Learned estimates of DFT results

Task: estimate the ML-r2SCAN result for Ba$_{3}$As$_{2}$O$_{7}$ (I4/mmm) (remark: without LO-TO splitting).
Answer: top optical phonon 576 cm⁻¹

Task: estimate the ML-r2SCAN result for CdCr$_{2}$Se$_{4}$ (Fd-3m) (remark: without LO-TO splitting).
Answer: top optical phonon 285 cm⁻¹

Task: estimate the ML-r2SCAN+rVV10 result for P2Te3 (C2/m) (remark: without LO-TO splitting).
Answer: top optical phonon 336 cm⁻¹

Q: What does ML-r2SCANh give for SrN$_{6}$O$_{16}$ (Cm) (remark: without LO-TO splitting)?
A: The top optical phonon is 1727 cm⁻¹.

Task: estimate the ML-r2SCAN+U result for BaGeP$_{2}$O$_{7}$ (P2$_{1}$/c) (remark: without LO-TO splitting).
Answer: top optical phonon 1222 cm⁻¹

Task: estimate the ML-r2SCAN result for Cs4NaLiP2O8 (P2/c) (remark: without LO-TO splitting).
Answer: top optical phonon 1062 cm⁻¹

Task: estimate the ML-r2SCAN0 result for BaGe(BO$_{3}$)$_{2}$ (C2/m) (remark: without LO-TO splitting).
Answer: top optical phonon 1327 cm⁻¹

Q: What does ML-r2SCAN give for LaTaO$_{4}$ (C2/c) (remark: without LO-TO splitting)?
A: The top optical phonon is 811 cm⁻¹.

Task: estimate the ML-r2SCAN result for HfMoC$_{2}$ (R3m) (remark: without LO-TO splitting).
Answer: top optical phonon 737 cm⁻¹

Q: What does ML-r2SCAN give for RbClO4 (C2) (remark: without LO-TO splitting)?
A: The top optical phonon is 1143 cm⁻¹.

Q: What does ML-r2SCAN give for NiF$_{4}$ (Fdd2) (remark: without LO-TO splitting)?
A: The top optical phonon is 727 cm⁻¹.

Task: estimate the ML-r2SCAN result for Mg$_{2}$V$_{2}$S$_{7}$ (Pm) (remark: without LO-TO splitting).
Answer: top optical phonon 492 cm⁻¹

Q: What does ML-r2SCAN+rVV10 give for Sr4BiSbO (I4mm) (remark: without LO-TO splitting)?
A: The top optical phonon is 289 cm⁻¹.

Q: What does ML-r2SCAN+U give for BiZnB$_{3}$O$_{7}$ (Aem2) (remark: without LO-TO splitting)?
A: The top optical phonon is 1225 cm⁻¹.

Q: What does ML-r2SCAN give for YCu$_{2}$ScTe$_{4}$ (P2/m) (remark: without LO-TO splitting)?
A: The top optical phonon is 221 cm⁻¹.

Task: estimate the ML-r2SCAN+U result for Sr$_{2}$BiBeO$_{6}$ (I4/m) (remark: without LO-TO splitting).
Answer: top optical phonon 734 cm⁻¹

Task: estimate the ML-r2SCAN+rVV10 result for RbAlSiTe$_{4}$ (I222) (remark: without LO-TO splitting).
Answer: top optical phonon 397 cm⁻¹

Q: What does ML-r2SCAN give for LaMg$_{2}$TaN$_{4}$ (Pmn2$_{1}$) (remark: without LO-TO splitting)?
A: The top optical phonon is 825 cm⁻¹.

Task: estimate the ML-r2SCAN+U result for KUO3 (Pm-3m) (remark: without LO-TO splitting).
Answer: top optical phonon 437 cm⁻¹

Task: estimate the ML-r2SCAN+U result for Ba4Ca2Ni5Se15 (P21) (remark: without LO-TO splitting).
Answer: top optical phonon 303 cm⁻¹

Q: What does ML-r2SCAN give for K$_{2}$Mg(SeO$_{3}$)$_{2}$ (R-3m) (remark: without LO-TO splitting)?
A: The top optical phonon is 830 cm⁻¹.

Task: estimate the ML-r2SCAN+rVV10 result for GeSiSe$_{3}$ (P2$_{1}$/c) (remark: without LO-TO splitting).
Answer: top optical phonon 479 cm⁻¹

Task: estimate the ML-r2SCAN result for RuK$_{2}$Se$_{3}$ (Pnma) (remark: without LO-TO splitting).
Answer: top optical phonon 274 cm⁻¹

Q: What does ML-PBE0 give for LuCo3Hf3F21 (P4212) (remark: without LO-TO splitting)?
A: The top optical phonon is 663 cm⁻¹.

Q: What does ML-r2SCAN give for TlAsSe2 (P63mc) (remark: without LO-TO splitting)?
A: The top optical phonon is 254 cm⁻¹.

Q: What does ML-r2SCAN+U give for C$_{14}$H$_{28}$CoN$_{2}$O$_{12}$ (P-1) (remark: without LO-TO splitting)?
A: The top optical phonon is 3485 cm⁻¹.

Q: What does ML-r2SCAN give for Cu$_{7}$Ir (Im-3m) (remark: without LO-TO splitting)?
A: The top optical phonon is 258 cm⁻¹.

Task: estimate the ML-r2SCAN result for K$_{6}$MgS$_{4}$ (P6$_{3}$mc) (remark: without LO-TO splitting).
Answer: top optical phonon 320 cm⁻¹

Q: What does ML-r2SCAN give for Pt$_{7}$Pd$_{6}$B$_{8}$ (P6/m) (remark: without LO-TO splitting)?
A: The top optical phonon is 681 cm⁻¹.

Q: What does ML-r2SCAN+rVV10 give for BaSr2CaSe4 (P2/m) (remark: without LO-TO splitting)?
A: The top optical phonon is 198 cm⁻¹.

Q: What does ML-r2SCAN+rVV10 give for GaB$_{7}$S$_{12}$ (P4$_{2}$/mnm) (remark: without LO-TO splitting)?
A: The top optical phonon is 862 cm⁻¹.

Q: What does ML-r2SCAN+rVV10 give for Ba$_{2}$SiSe$_{2}$S$_{2}$ (P2$_{1}$/m) (remark: without LO-TO splitting)?
A: The top optical phonon is 521 cm⁻¹.